Estimates, from a fitted model

Columns: ML-estimated fundamental band gap [eV]; ML-estimated elastic modulus [gigapascals]
Rb₂ZnGe₃S₈: 3.23 33
Zn₀.₂Cd₀.₈Al₂Se₄: 3.06 57
V0.9P0.1O2: 1.09 140
Ag₄O₃ (space group I4₁/amd, no. 141): 0.93 41
BrEuS₂Sb: 1.49 44
Zr₀.₂₈Sn₀.₇₂O₂ (space group I4₁/amd, no. 141): 4.18 250
EuCu₁.₉₉Li₀.₀₁GeS₄: 2.26 72
KSr₀.₀₅Ba₀.₉₅B₇O₁₂ (space group P2₁/c, no. 14): 4.87 65
SbP (space group C2/m): 0.71 66
La₃CuInSe₇: 1.82 67
SiCr₂Se₄: 1.24 63
Eu₂ZnGe₂Se₆O: 1.98 52
Cs₃TcB₂O₈: 2.59 31
Rb₂NaFeCl₆: 2.20 27
Zn₀.₀₅Ga₀.₆₃Sb₀.₉₅Te₀.₃₇: 0.74 63
Al₀.₇₃In₀.₂₇N: 3.87 260